ML estimates for materials that may not exist

Ga₂IrZnY (space group I4̄m2, tetragonal) by ML-r2SCAN -> imaginary part of the dielectric constant due to interband transitions at 1 eV 36
Rh₄Ba₃Si₄ (space group I4̄3m, cubic) by ML-r2SCAN -> imaginary part of the dielectric constant due to interband transitions at 1 eV 28
Hg₄Zr₄C₃ (space group P3̄m1, trigonal) by ML-r2SCAN -> imaginary part of the dielectric constant due to interband transitions at 1 eV 35
AuPd₄Ge (space group Cmmm, orthorhombic) by ML-r2SCAN -> imaginary part of the dielectric constant due to interband transitions at 1 eV 36
PdKRbAs (space group C2, monoclinic) by ML-r2SCAN+rVV10 -> imaginary part of the dielectric constant due to interband transitions at 1 eV 3.4
Si2Co2Pd (space group I4/mmm) by ML-r2SCAN -> imaginary part of the dielectric constant due to interband transitions at 1 eV 26
AlY₂ (space group Pnma, orthorhombic) by ML-r2SCAN -> imaginary part of the dielectric constant due to interband transitions at 1 eV 31
Ta4GeB2P (space group P-6m2) by ML-r2SCAN -> imaginary part of the dielectric constant due to interband transitions at 1 eV 28
In₃RuF (space group Cmmm, orthorhombic) by ML-r2SCAN+rVV10 -> imaginary part of the dielectric constant due to interband transitions at 1 eV 8
Ir₂Be₄Ta₂C (space group I4/mmm, tetragonal) by ML-r2SCAN -> imaginary part of the dielectric constant due to interband transitions at 1 eV 31
ScAl3Sn2 (space group Cmmm) by ML-r2SCAN -> imaginary part of the dielectric constant due to interband transitions at 1 eV 65
La5Co7Cu3Si (space group P4/nmm) by ML-r2SCAN -> imaginary part of the dielectric constant due to interband transitions at 1 eV 36
ScRh3Ge2 (space group C2/m) by ML-r2SCAN -> imaginary part of the dielectric constant due to interband transitions at 1 eV 37
Ru₂WS (space group P4/mmm, tetragonal) by ML-r2SCAN -> imaginary part of the dielectric constant due to interband transitions at 1 eV 23
Zr2Ir2Sn (space group P4/mbm) by ML-r2SCAN -> imaginary part of the dielectric constant due to interband transitions at 1 eV 47
Zn₃Ag₄Hf₂ (space group Fmmm, orthorhombic) by ML-r2SCAN -> imaginary part of the dielectric constant due to interband transitions at 1 eV 39